Rough figures, taken from calculations and perturbed at random

{"formula": "monoclinic ZrO2", "case": "Ge on Zr's site next to Ta on Zr's site", "xc": "approximate HSE06", "association energy for Ge_Zr(0) + Ta_Zr(+1) → Ge_Zr–Ta_Zr(+1) [eV]": 0.32}
{"formula": "monoclinic HfO2", "case": "C_O-N_O complex", "xc": "approximate HSE06", "remark": "a level of C_O–N_O may be missing", "pair binding energy at total charge +1 [eV]": 2.36}
{"formula": "4H-SiC", "case": "complex of Be at a site normally held by Si and Ge at a site normally held by Si at nearest-neighbour separation", "xc": "approximate HSE06", "E_B (neutral) [eV]": 0.21}